{"formula": "DyMoO3", "sg": "Pnma", "case": "Br on O's site", "xc": "ML-r²SCAN with HSE06 band edges", "remark": "further charges may be stable; 4f levels left out", "transition level below conduction band (+1/0) [eV]": 0.82}
{"formula": "hexagonal Mo3Te2Se4", "sg": "P-6m2", "case": "molybdenum vacancy (VMo)", "xc": "ML-r²SCAN+rVV10 with HSE06 band edges", "remark": "further charges may be stable", "transition level below conduction band (+1/0) [eV]": 0.57}
{"formula": "orthorhombic Cs3IO5", "sg": "Cmcm", "case": "fluorine-for-oxygen substitution (FO)", "xc": "ML-HSE06", "remark": "further charges may be stable", "transition level below conduction band (+1/0) [eV]": 2.24}
{"formula": "cubic copper vanadium selenide", "sg": "P-43m", "case": "palladium-for-copper substitution (Pd_Cu)", "xc": "ML-r²SCAN with HSE06 band edges", "remark": "further charges may be stable", "transition level below conduction band (+1/0) [eV]": 1.35}
{"formula": "monoclinic Ag3HfF7", "sg": "Cm", "case": "oxygen-for-fluorine substitution (OF)", "xc": "ML-HSE06", "remark": "further charges may be stable", "transition level below conduction band (+1/0) [eV]": 2.70}
{"formula": "Hg2GeO4", "sg": "Fddd", "case": "Sb on Ge's site", "xc": "ML-r²SCAN+rVV10 with HSE06 band edges", "remark": "further charges may be stable", "transition level below conduction band (+1/0) [eV]": 0.00}
{"formula": "monoclinic SrHfSnS5", "sg": "C2/m", "case": "palladium-for-strontium substitution (PdSr)", "xc": "ML-HSE06", "remark": "further charges may be stable", "transition level below conduction band (+1/0) [eV]": 1.14}
{"formula": "tetragonal MgAs2", "sg": "I4_122", "case": "oxygen-for-arsenic substitution (OAs)", "xc": "ML-HSE06", "remark": "further charges may be stable", "transition level below conduction band (+1/0) [eV]": 1.02}
{"formula": "tetragonal Nb2Co2AlSb", "sg": "I-42d", "case": "antimony vacancy (VSb)", "xc": "ML-HSE06", "remark": "further charges may be stable", "transition level below conduction band (+1/0) [eV]": 0.31}
{"formula": "CsOH", "sg": "Pnma", "case": "N on O's site", "xc": "ML-r²SCAN with HSE06 band edges", "remark": "further charges may be stable", "transition level below conduction band (+1/0) [eV]": 4.07}
{"formula": "cubic rubidium hydride", "sg": "Fm-3m", "case": "barium-for-rubidium substitution (BaRb)", "xc": "ML-DD-RSH-CAM", "remark": "further charges may be stable", "transition level below conduction band (+1/0) [eV]": 0.54}
{"formula": "Ta2Pt3Se8", "sg": "Pbam", "case": "Rh on Se's site", "xc": "ML-HSE06", "remark": "further charges may be stable", "transition level below conduction band (+1/0) [eV]": 0.91}
{"formula": "monoclinic CdSbP", "sg": "C2", "case": "sulfur-for-phosphorus substitution (SP)", "xc": "ML-r²SCAN+rVV10 with HSE06 band edges", "remark": "further charges may be stable", "transition level below conduction band (+1/0) [eV]": 0.00}
{"formula": "monoclinic germanium(IV) sulfide", "sg": "P2_1/c", "case": "titanium-for-germanium substitution (TiGe)", "xc": "ML-r²SCAN+rVV10 with HSE06 band edges", "remark": "further charges may be stable", "transition level below conduction band (+1/0) [eV]": 3.35}
{"formula": "monoclinic magnesium silicon nitride", "sg": "P2_1/c", "case": "manganese-for-magnesium substitution (MnMg)", "xc": "ML-r²SCAN with HSE06 band edges", "remark": "further charges may be stable", "transition level below conduction band (+1/0) [eV]": 3.97}
{"formula": "monoclinic Sr4Hf2O7", "sg": "P2_1/c", "case": "hafnium antisite on the strontium site (HfSr)", "xc": "ML-r²SCAN with HSE06 band edges", "remark": "further charges may be stable", "transition level below conduction band (+1/0) [eV]": 0.37}